Source of all values: a machine-learned model estimating the named method's output, not calculations or measurements. Some random noise has been added.

ML-HSE06 puts the binding energy (cost of moving the two defects far apart, all species neutral) for rutile GeO2 with C substituting for Ge sitting right next to a single Pt interstitial at 3.7 eV.
Modelling TiN(001) bonded to Hf-ended SrHfO3(101) (orthorhombic perovskite structure) with 3.0e14 atoms/cm² of O in between (remark: this method failed a lab check: a work of adhesion's change between two substrates) with ML-r2SCAN+rVV10, one finds that the relaxed separation work is 1.3 J/m2.
Question: For an interstitial N atom at the interface between TaGe2 and Si(110) (remark: an idealized interface), what is the energy of segregation (dopant at the optimal interface site minus dopant in the semiconductor) in ML-r2SCAN? Answer: -1.8 eV.
Checked the ML-r2SCAN+rVV10 separation energy per unit area (after relaxation, impurity kept on the side that minimizes the energy) for an interface holding F at a coverage of 1.13 ML between In(101) and FeB-type TiSi(210) (remark: this method has passed no lab check, and failed one on pairs that react) and got 0.78 J/m2.
We consider Zn substituting for Ge at the interface between Yb3Ge5 and Ge(111) (remark: an idealized interface), for which the ML-r2SCAN interfacial segregation energy is -0.53 eV.
As for Mo(110) on N-ended ε-Fe2N-type Ta2N(11-21) with 2.9 atoms of C per square nanometre between them (remark: not checked against measurements), the impurity-modified work of separation with ML-r2SCAN comes out at 3.39 J/m².
For reference, the ML-r2SCAN+rVV10 work of separation (relaxed, with the impurity staying on whichever surface gives the lower energy) for a film of Au(001) on IrO2(101) (rutile structure) with a sheet density of 7.1e14 O atoms per cm² at the interface (remark: this method has passed no lab check, and failed one on pairs that react) is 1.5 J/m².
For a single Se vacancy and the Si_W substitutional defect in adjacent positions in the monolayer WSe2 lattice, the ML-HSE06 neutral-pair binding energy is about 0.9 eV.
For HfO2(-111) (baddeleyite structure) coated with Pt(001), with N at 0.39 monolayer coverage at the boundary (remark: not checked against measurements), ML-r2SCAN gives the work of separation as 0.5 J/m².
Estimated dopant segregation energy for the Be-on-Si substitution at an interface site in the TiPt3/Si(111) stack (remark: an idealized interface) (ML-r2SCAN): -1.6 eV.
Within the ML-r2SCAN approximation, the bulk-to-interface transfer energy (dopant energy at the best interface site minus that in the semiconductor) for the Lu (hcp)/Si(111) heterointerface hosting Ge on the Si sublattice (remark: an idealized interface) takes the value -0.38 eV.
